Calculated results with some random noise added

approximate HSE06 hybrid DFT run on AlN, scandium–yttrium defect pair (Sc_{Al}–Y_{Al}) finished: binding energy (positive if bound) for Fermi level at the conduction band minimum = 0.1 eV
approximate r2SCAN meta-GGA run on BN (space group P63/mmc), Ge migration by the interstitial mechanism, hexagonal, charge +2 finished: E_mig within the (0 0 1) plane = 0.74 eV
approximate HSE06 hybrid DFT run on sapphire (Al2O3), calcium–zinc defect pair (Ca_{Al}–Zn_{Al}) finished: binding energy (positive if bound) for Ca_{Al}^- + Zn_{Al}^0 -> (Ca_{Al}–Zn_{Al})^- = 0.74 eV
approximate HSE06 hybrid DFT run on quartz (SiO2) (space group P3221, no. 154), arsenic–phosphorus defect pair (As_{Si}–P_{Si}) (remark: the host may rearrange around As_Si–P_Si(-2)) finished: binding energy (positive if bound) for As_{Si}^- + P_{Si}^- -> (As_{Si}–P_{Si})^2- = 0.9 eV